Estimates, from a fitted model

Columns: ML-estimated bandgap [eV]; ML-estimated volume per atom [Å³/atom]
Ga$_{2}$FeSe$_{0.19}$S$_{3.81}$ (space group Fd$\bar{3}$m) 1.75 20.0
Sr$_{0.7}$Ca$_{0.3}$Se (space group Pnma) 3.70 29.0
Ti0.28Fe1.72O3 2.06 10.50
CdSi 0.70 20.3
P$_{0.25}$S$_{0.75}$ 2.88 25.3
Ge$_{2}$Se$_{7}$Tb$_{2}$ 1.56 25.9
Be$_{0.1}$Cu$_{0.9}$O 1.68 10.80
Ba$_{0.3}$CaMg$_{2}$O$_{7}$Sr$_{1.7}$Tl 3.23 13.50
CsS$_{7}$Se$_{2}$Ta 1.80 26.6
Ba2As1.7Bi0.3Se5 1.33 29.6
Na0.21K0.79AsSe2 1.93 29.0
Zr$_{0.98}$Hf$_{0.02}$S$_{2}$ 1.81 22.5
O$_{3}$PdPrRb 1.58 16.40
Li$_{0.6}$Zn$_{0.4}$Ge$_{1.8}$Ga$_{0.2}$N$_{3}$ 3.47 11.49
HgMg$_{3}$MnSTe$_{4}$ 1.80 29.8
As$_{2}$Co$_{2}$O$_{19}$Re$_{4}$ 2.46 14.54